According to ML-HSE06, amorphous Si0.71Y0.23Sr0.06O1.825 (remark: a learned potential made the glass) has an estimated gap with tail states of 5.8 eV.
According to ML-r2SCAN with hybrid band edges, amorphous Si0.9La0.1O1.95 deposited on 1L tungsten disulfide (remark: a learned potential made the glass; this method failed a lab check) has an electron barrier of 2.7 eV.
According to ML-r²SCAN, tetragonal Sc2SnCS [P4/mmm] has a bulk modulus of 102 GPa.
According to ML-r²SCAN, trigonal La3AuIn2 [P-3m1] has an estimated band gap of 0.0 eV.
At the ML-r²SCAN level, trigonal Hf3WAl2 [P-3m1] shows a shear modulus of 79 GPa.
At the ML-r²SCAN level, orthorhombic GeSb2O5 [Pnma] shows a hole mass of 1.8 m_e.
At the ML-r2SCAN with hybrid band edges level, amorphous Hf0.7B0.3O1.85 deposited on 4H-SiC (remark: a learned potential made the glass; this method failed a lab check) shows an electron barrier of 1.3 eV.
At the ML-r2SCAN and r2SCAN+rVV10 level, rhombohedral ScInS3 [R3m] shows an electronic permittivity of 6.3.
At the ML-r²SCAN level, SrAl2GeO6 [P21/c] shows a hole mass of 6 m_e.
At the ML-DD-RSH-CAM level, a Ge vacancy in triclinic GeBN2Cl [P1] (remark: further charges may be stable) shows a transition level above valence band (+1/0) of 2.6 eV.
According to ML-r²SCAN, tetragonal Nb4CoNi [P4/mcc] has a formation energy of -0.1 eV per atom.
At the ML-r²SCAN level, Ba4Ni3Ge20 [Pm-3n] shows a bulk modulus of 69 GPa.
At the ML-r2SCAN+rVV10 level, TiN(001) on YPO4(100) (zircon structure) (remark: this method failed a lab check) shows a work of separation of 0.8 J/m².
According to ML-r²SCAN, X1-lutetium oxyorthosilicate has a static dielectric constant of 12.
According to ML-r²SCAN, amorphous Hf0.82Li0.18OxNy (N/(N+O) = 0.66) (remark: a learned potential made the glass) has a static dielectric constant of 24.
According to ML-r²SCAN, monoclinic Li3BTePd3Au [C2/m] has a formation energy of -0.5 eV per atom.